Surrogate-model predictions

When Pbcn FeAl3Si2(001) on Fm-3m LiI(100) is calculated with ML-estimated r²SCAN+rVV10 (remark: this method failed a lab check: work of separation), the work of separation is 0.38 J/m². We ran ML-estimated r²SCAN+rVV10 on Pm-3m Sr3BiN(110) on Fm-3m K2Te(111) and found that its work of separation is 0.48 J/m². When ScAl3(100) grown on Au(100) is calculated with ML-estimated r²SCAN+rVV10, the work of separation is 3.46 J/m². When Ta2B(101) grown on YbHg(110) is calculated with ML-estimated r²SCAN+rVV10, the work of separation is 2.62 J/m². We ran ML-estimated r²SCAN+rVV10 on CoGa(110) grown on Bi2TeO5(100) (remark: this method failed a lab check: work of separation) and found that its work of separation is 0.67 J/m². When Pm-3n Nb3Sn(110) on P63/mcm Hf5Si3(10-10) is calculated with ML-estimated r²SCAN+rVV10, the work of separation is 5.27 J/m². We ran ML-estimated r²SCAN+rVV10 on Ta(100) grown on GeS2(001) (remark: this method failed a lab check: work of separation) and found that its work of separation is 3.84 J/m². When Re(10-11) grown on NiB(111) is calculated with ML-estimated r²SCAN+rVV10, the work of separation is 5.32 J/m². When P212121 BaSiO3(001) on R-3m MgCN2(11-20) is calculated with ML-estimated r²SCAN+rVV10, the work of separation is 0.9 J/m². When Nb5Te4(110) grown on Ga(111) is calculated with ML-estimated r²SCAN+rVV10, the work of separation is 0.87 J/m². We ran ML-estimated r²SCAN+rVV10 on PdSi(011) grown on SnO2(101) (remark: this method failed a lab check: work of separation) and found that its work of separation is 2.06 J/m². We ran ML-estimated r²SCAN+rVV10 on ZnSiAs2(110) grown on RbDyO2(10-14) and found that its work of separation is 0.77 J/m².